Estimated by a model fitted to DFT

We ran ML-predicted r2SCAN on Si on interstitial sites carrying total charge +2 in cuprite Cu2O and found that its migration barrier is 0.81 eV.
We ran estimated r2SCAN on O on interstitial sites, q = -2 in InP (zinc-blende) and found that its migration enthalpy is 1.84 eV.
We ran surrogate HSE06 on a Mg atom occupying a B site next to Sr on the B site in h-BN (remark: shallow levels aren't counted) and found that its transition level above valence band (+2/+1) is 0.63 eV.
We ran ML-estimated DFT-HSE06 on a pair made of interstitial vanadium and a substitutional Ga impurity at the Si site in 4H-silicon carbide and found that its binding energy (positive if they attract) (Ga_Si(-1) + vanadium_i(+3) → Ga_Si–vanadium_i(+2)) is 1.85 eV.
When the Br_O-Ta_Hf pair in monoclinic HfO2 (P21/c) is calculated with estimated HSE06, the binding energy (attraction positive) for Br_O(-1) + Ta_Hf(-1) → Br_O–Ta_Hf(-2) is 0.68 eV.
When the Pd interstitial [+1] in ZnTe (F-43m) (zinc-blende) is calculated with surrogate HSE06, the migration energy is 0.34 eV.
When mobile interstitial As [+3] in LiTaO3 (rhombohedral) is calculated with estimated HSE06, the hopping barrier for long-range diffusion is 1.84 eV.
We ran ML-HSE06 on Nb on the Hf site beside As substituting for Hf in hafnon, HfSiO4 and found that its complex binding energy for total charge -4 is -0.25 eV.